Note: every value here is a machine-learned estimate of the named method's result; none was calculated or measured. Some random noise has been added.

According to ML-HSE06, the pairing energy (isolated neutral defects minus neutral pair, positive if bound) for the 1NN complex of Cr occupying one Si site with Mo occupying one Si site in Si (Fd-3m) equals 1.48 eV.
The ML-r2SCAN+rVV10 value of the relaxed work of separation (impurity left on the energetically preferred surface) for an overlayer of Al(111) on calcium hexaboride-type LaB6(111) with Cr at an areal density of 9.0 nm^-2 at the buried interface (remark: this method has passed no lab check, and failed one on pairs that react) is about 3.0 J/m².
Method: ML-HSE06; property: pair binding energy (neutral charge states, negative if unbound); structure: a single H interstitial and interstitial Zr on neighbouring sites in SiGe (F-43m); value: 1.51 eV.
If ML-HSE06 is used for a pair of adjacent defects in silicon comprising the Pt_i defect and the Mg_Si substitutional defect, the resulting binding energy (neutral pair relative to its separate neutral parts, positive if bound) is about 3.14 eV.
Next is the Ru(0001)-on-CuAl2-type Ni2B(101) interface carrying 11.0 atoms/nm² of Cl (remark: this method has passed no lab check, and failed one on pairs that react), where ML-r2SCAN+rVV10 puts the work of separation after relaxation at about 1.08 J/m².
